Estimated by a model fitted to DFT

compound	theory	remark	work of separation (WoS) [J/m^2]
Pnma Cr3C2(001) on I-4 Cu2ZnSnS4(100)	ML-estimated r2SCAN+rVV10	this method failed a lab check: work of separation	2.54
double perovskite Ca3WO6(10-1)/cubic AgBr(110) junction	ML-estimated r2SCAN+rVV10	-	0.95